| crystal | space group | theory | imaginary part of the interband dielectric function at 5 eV |
|---|---|---|---|
| LiTi8C3N4 | P-62m, no. 189 | ML-r2SCAN | 9 |
| Mg3Pd2IrBa3 | P-62m, no. 189 | ML-r2SCAN | 3.5 |
| Ta4WFe5 | P4/mmm, no. 123 | ML-r2SCAN | 14 |
| YSe | Cmcm | ML-r2SCAN+rVV10 | 6.6 |
| Co3In9Si | P2/c | ML-r2SCAN | 5.9 |
| InRu | Cmcm | ML-r2SCAN+rVV10 | 10 |
| Pt3Zn2Ga | Cmmm, no. 65 | ML-r2SCAN | 6.7 |
| Ca14Mg11In24Ga2Pd14 | C2, no. 5 | ML-r2SCAN | 4.3 |
| Hf4Zr2N5 | C2/m, no. 12 | ML-r2SCAN | 4.5 |
| Ca3Ti20Sn4Te9 | R-3m, no. 166 | ML-r2SCAN | 9 |
| HfScTi2SiGe | Pnma, no. 62 | ML-r2SCAN | 9 |
| YIn2Nd2 | Cmcm, no. 63 | ML-r2SCAN | 6.7 |
| Ba3Ag2Zn2As4 | P-3m1 | ML-r2SCAN+rVV10 | 7.6 |
| CaMgIrZn | R3m | ML-r2SCAN | 3.2 |
| VAu6Ag | P4/mmm, no. 123 | ML-r2SCAN | 5.5 |
| Sr2Zn2Mg | C2/c, no. 15 | ML-r2SCAN | 2.9 |